Predictions of a model fitted to DFT for known or invented materials (not calculations):

[ML-r2SCAN] SrY2O4 (P1), (101) surface: surface energy σ = 1.14 J m⁻²
[ML-r2SCAN+rVV10] Ru(0001) coating on KBr(110) (rock salt type) (remark: this method failed a lab check): work of separation = 0.58 J m⁻²